{"compound": "ZnPt2Te", "space_group": "Fm-3m, No. 225", "system": "(331) face", "method": "ML-r2SCAN+rVV10", "work function φ [eV]": 4.68}
{"compound": "non-crystalline La0.54Nb0.46O1.96", "method": "ML-r2SCAN with HSE06's shift", "remark": "a learned potential made the glass; this method failed a lab check", "predicted Tauc gap energy ET [eV]": 4.68}
{"compound": "Tb2Nd4InGaSe4", "space_group": "P3", "method": "ML-r²SCAN", "remark": "4f levels left out", "predicted E_gap [eV]": 0.00}
{"compound": "amorphous Sc0.7Nd0.3O1.5 on GaN", "method": "ML-r2SCAN with hybrid band edges", "remark": "a learned potential made the glass; this method failed a lab check; 4f levels left out", "conduction band offset ΔEc (positive if lower in GaN) [eV]": 1.63}
{"compound": "fcc Au(111) on tetragonal Pr2O2Te(103)", "method": "ML-r2SCAN+rVV10 with HSE06 band edges", "remark": "this method failed a lab check; 4f levels left out", "electron injection barrier [eV]": 1.55}
{"compound": "Zn3LaP3", "space_group": "Pnma, No. 62", "system": "T/K = 300", "method": "ML-r²SCAN", "lattice contribution to thermal conductivity in the isotopically pure limit [W/(m·K)]": 2.97}
{"compound": "amorphous SiO2/HfO2 gate stack with 3.6×10¹⁴ cations/cm² in its 50% Sc–50% Y oxide dipole layer", "method": "ML-r²SCAN", "remark": "a learned potential made the glass; this method failed a lab check; the HfO2 is largely crystalline", "Vth shift [V]": -0.261}
{"compound": "Pb(111)–YPO4(100) interface", "method": "ML-r2SCAN+rVV10", "remark": "this method failed a lab check", "work of separation [J m⁻²]": 0.43}